Calculated results with some random noise added

monoclinic HfO2, V_O vacancy next to a H_i interstitial
functional: approximate HSE06
remark: the atom fills the vacancy
neutral binding energy: 3.47 eV

zircon, ZrSiO4, complex of lanthanum on the zirconium site and a H_i interstitial
functional: approximate HSE06
fixed-charge binding energy for La_Zr(-1) + H_i(-1) → La_Zr–H_i(-2): 0.2 eV

wurtzite AlN, Ge replacing an Al atom next to a Li_Al substitution
functional: approximate HSE06
defect-pair binding energy for Ge_Al(+1) + Li_Al(-2) → Ge_Al–Li_Al(-1): 0.96 eV

hexagonal BN, vacant B site immediately neighbouring the C-on-N substitution
functional: approximate HSE06
remark: C_N–v_B can rearrange into a lower defect; v_B can rearrange into a lower defect
binding energy at E_F = mid-gap: 1.11 eV